BiF2Br in C2/m, No. 12, evaluated at temperature T = 300 K
functional: ML-r²SCAN+rVV10
median phonon MFP for thermal transport: 5.5 nm